Neural-network predictions (not calculations):

When orthorhombic Ba3TiVGe2O11 (Cmc21, no. 36) is calculated with ML-r2SCAN+U, the elastic shear modulus is 47.1 GPa.
When the 1L-PdS2/IrTe2 interface is calculated with ML-r2SCAN+rVV10, the work of adhesion W_adh for rigid separation is 0.31 J m-2.
When tetragonal Na4MnO4 (P-421c, no. 114) is calculated with ML-r2SCAN+U+rVV10, the bulk modulus B0 is 55 GPa.
When MoNi4 on GaN(0001) is calculated with ML-r2SCAN meta-GGA, the interface energy per unit area is 2.07 J m-2.
When Pr on the Ag site in K3Ag3As2 (R-3m) is calculated with ML-HSE06 hybrid DFT (remark: further charges may be stable; 4f levels left out), the (0/+1) defect level above the top of the valence band is 1.16 eV.
When the rhombohedral Ti4Os (10-11) surface (R-3m, no. 166) is calculated with ML-r2SCAN meta-GGA, the WF is 3.45 eV.
When the (111) surface of BaB2O4 (C2/c) (from the bulk band edges) is calculated with ML-HSE06 hybrid DFT, the ionization potential is 7.16 eV.
We ran ML-r2SCAN+rVV10 with HSE06 band edges on a Br_Te center in cubic BaTe (Fm-3m, no. 225) (at the chemical potential limit most favorable to the defect) (remark: further charges may be stable) and found that its E_form (EF at midgap) is -1.01 eV.
When MgZn3Te4 (I-42m) is calculated with ML-HSEsol, the clamped-ion dielectric permittivity ε(∞) is 6.71.
When titanium aluminum oxide glass (Al/(Ti+Al) = 0.23) is calculated with ML-r2SCAN with HSE06's shift (remark: a learned potential made the glass; this method failed a lab check), the predicted optical gap E_opt from Tauc extrapolation is 4.06 eV.
We ran ML-DFT (PBEsol) on the (210) surface of CoP (P213) and found that its WF is 5.13 eV.
When amorphous In28Zr7Te51S14 is calculated with ML-r2SCAN with HSE06's shift (remark: a learned potential made the glass; this method failed a lab check), the predicted optical gap E_opt from Tauc extrapolation is 0.99 eV.